Predictions of a model fitted to DFT for materials that may not exist (not simulated directly)

orthorhombic AgScTe2 in P2_12_12_1, no. 19 by ML-r²SCAN → εs 24
rhombohedral LiBe3NOF8 in R3, no. 146 by ML-r²SCAN → εs 3.9
orthorhombic Ac2Mg2O5 in Ima2, no. 46 by ML-r²SCAN+U and HSE06 → εs 20
trigonal CaSi(PO4)2 in P-3, no. 147 by ML-r²SCAN → εs 11
tetragonal Zr2Ni2AlAs in I-42d, no. 122 by ML-r²SCAN → εs 26
orthorhombic BaCuTiS3 in Cmcm, no. 63 by ML-r²SCANh → εs 21
SrIn4S7 in Pmn21 by ML-r²SCAN → εs 12
orthorhombic Cs2Be2Sn2O7 in Ibam, no. 72 by ML-r²SCAN → εs 9
orthorhombic CsMnSb in Cmce, no. 64 by ML-r²SCAN+rVV10 and HSE06 → εs 10
triclinic AgTaO3 in P-1, no. 2 by ML-r²SCAN+U+rVV10, with HSE06's ε∞ → εs 17
cubic PtO2 in Fd-3m, no. 227 by ML-r²SCAN → εs 9
BaAl2Ge2O8 in C2/c by ML-r²SCAN → εs 8
monoclinic CoTaO4 in C2/m, no. 12 by ML-r²SCAN+U, with HSE06's ε∞ → εs 11
Mg3Be3Al4O12 in I-4m2 by ML-r²SCAN → εs 8
Sr3Ga6SiC7 in Cc by ML-r²SCAN → εs 19
orthorhombic CsAl3P6O20 in Aea2, no. 41 by ML-HSE06 → εs 5.5
β-ZnC2O4 by ML-r²SCAN → εs 8
monoclinic Ag2MgSiSe4 in Pc, no. 7 by ML-r²SCAN and r²SCAN+rVV10 → εs 8
trigonal AuAl2N3 in P-3m1, no. 164 by ML-r²SCANh → εs 13
orthorhombic Al2GeO5 in P2_12_12_1, no. 19 by ML-r²SCAN → εs 9
orthorhombic perovskite HoGaO3 by ML-r²SCAN → εs 19
BiY3Te6 in R-3m by ML-r²SCAN and r²SCAN+rVV10 → εs 21
orthorhombic TlMnVO4 in Pnma, no. 62 by ML-r²SCAN+U and HSE06 → εs 20
orthorhombic SmYPuUO8 in Pmm2, no. 25 by ML-r²SCANh → εs 21
Ba4La4Co4Te9S3 in P-1 by ML-r²SCAN → εs 19
orthorhombic Sr2MgSb2 in Cmc2_1, no. 36 by ML-r²SCAN and r²SCAN+rVV10 → εs 14
monoclinic Sn(SO4)2 in C2/m, no. 12 by ML-r²SCAN+U+rVV10 and HSE06 → εs 6.0
triclinic Rb2Zn(H2As2O7)2·2H2O in P-1, no. 2 by ML-r²SCAN → εs 6.1
orthorhombic Cs2Bi2MnS5 in Pnma, no. 62 by ML-r²SCAN and r²SCAN+rVV10 → εs 22
monoclinic Na2CeAg2S4 in C2/m, no. 12 by ML-r²SCAN → εs 16
hexagonal GaSiTe in P6_3mc, no. 186 by ML-r²SCAN and PBEsol+U → εs 11
orthorhombic SrPa2O6 in Pnma, no. 62 by ML-r²SCAN → εs 21